Formula; Symmetry; Functional; Width of hyperbolic range [eV]
Ba₄YNb₂Mo₃O₁₄; P3m1, no. 156; ML-r²SCAN+U; 0.285
intermetallic La₂Rh₃CuAl₄; P4̄m2, no. 115; ML-r²SCAN; 0.000
BiAsSe; Pnma, no. 62; ML-r²SCAN+rVV10; 0.000
zinc germanide (Zn₂Ge₃); Pnma, no. 62; ML-r²SCAN; 0.001
intermetallic BaSnInBi₂; C2/m, no. 12; ML-r²SCAN+rVV10; 0.000
intermetallic Tb₂PtIr₃; Pmm2, no. 25; ML-r²SCAN; 0.000
hafnium hydride (HfH); P4₂/mmc, no. 131; ML-r²SCAN; 0.000
titanium nickel germanide (Ti₂Ni₃Ge₄); Cmce, no. 64; ML-r²SCAN; 0.000
intermetallic CuAuTi; Fmmm, no. 69; ML-r²SCAN; 0.000
barium palladium germanide (Ba₂Pd₂Ge); C2/c, no. 15; ML-r²SCAN; 0.000
Ni2Zn2Ga; C2/m; ML-r²SCAN; 0.000
Ba₉Y₃Zr₂Ti₆Zn₁₄; P4/mmm, no. 123; ML-r²SCAN; 0.000
Ba2Sc3TiFe3Pt; Amm2; ML-r²SCAN; 0.000
thallium sodium selenide (TlNa₆Se₄); P4/mmm, no. 123; ML-r²SCAN; 0.866
intermetallic NbGa₂₃AgPt₉; C2/m, no. 12; ML-r²SCAN; 0.000
rubidium tin arsenide (RbSn₂As₂); R3̄m, no. 166; ML-r²SCAN+rVV10; 0.089